ML-r²SCAN predicts that GeW2Al6 [C222] has a plasma frequency of 2.32 eV.
ML-r²SCAN predicts that Co2Rh2O7 [Fd-3m] has a plasma frequency of 1.94 eV.
ML-r²SCAN gives TaTi5Se10 [#83] a plasma frequency of 1.99 eV.
ML-r²SCAN gives Sc2CuGe [#38] a plasma frequency of 2.89 eV.
ML-r²SCAN predicts that Hf4Ti4Ge3Sb3 [#212] has a plasma frequency of 2.12 eV.
ML-r²SCAN predicts that Ti4Al2Ge9Mo12N9 [#15] has a plasma frequency of 2.38 eV.
ML-r²SCAN predicts that Mg4NiIr [#123] has a plasma frequency of 4.79 eV.
ML-r2SCAN, from the Fermi surface predicts that CaNi2Si [P63/mmc] has a ⟨ħω_p⟩ of 5.66 eV.
ML-r²SCAN gives HfZrGa6 [P4/mmm] a plasma frequency of 6.08 eV.
ML-r²SCAN gives NbMoCo [#70] a plasma frequency of 2.74 eV.
ML-r2SCAN+rVV10 gives La2Y4Sb3N2 [#139] a plasma frequency of 2.57 eV.
ML-r²SCAN gives La6Zr2In4Ru3Rh2 [C2/m] a plasma frequency of 2.42 eV.
ML-r²SCAN gives Zr5Nb2Te3C4 [#20] a plasma frequency of 2.54 eV.
ML-r²SCAN predicts that NbNi5Ge3 [#62] has a plasma frequency of 2.27 eV.
ML-r²SCAN predicts that V12CoGa3 [#47] has a plasma frequency of 2.20 eV.
ML-r2SCAN, from the Fermi surface gives ZrMo2N [#129] a ⟨ħω_p⟩ of 4.25 eV.
ML-r²SCAN gives PtGeSi [P21/c] a plasma frequency of 4.29 eV.
ML-r2SCAN+rVV10, from the Fermi surface gives AuSb2Si2 [#82] a ⟨ħω_p⟩ of 3.56 eV.
ML-r²SCAN gives TiW2Mg [#63] a plasma frequency of 3.53 eV.
ML-r2SCAN, from the Fermi surface predicts that V12CoSn3 [Pmmm] has a ⟨ħω_p⟩ of 1.75 eV.
ML-r²SCAN gives Ba2CaRh [#71] a plasma frequency of 2.51 eV.
ML-r²SCAN gives Gd7O12 [#148] a plasma frequency of 0.97 eV.
ML-r²SCAN gives Ta2GaSi5 [#139] a plasma frequency of 4.60 eV.
ML-r²SCAN gives CaZrSiPt [#216] a plasma frequency of 2.72 eV.
ML-r²SCAN gives HfFeAs [#87] a plasma frequency of 1.92 eV.
ML-r²SCAN gives Pt3Sn2 [P63/mmc] a plasma frequency of 5.39 eV.
ML-r²SCAN predicts that La2YHf4Mg15Ga2 [#1] has a plasma frequency of 2.23 eV.
ML-r²SCAN gives Y2ZrAg5 [Imma] a plasma frequency of 3.16 eV.
ML-r²SCAN gives Y2ThPd4Pt8C3 [#187] a plasma frequency of 3.00 eV.
ML-r²SCAN predicts that Fe20Cu3Ni3Rh2N7 [Pmn21] has a plasma frequency of 2.12 eV.
ML-r²SCAN gives S2Pt6GaB [#166] a plasma frequency of 2.92 eV.
ML-r²SCAN gives BaCo2N2 [#140] a plasma frequency of 1.74 eV.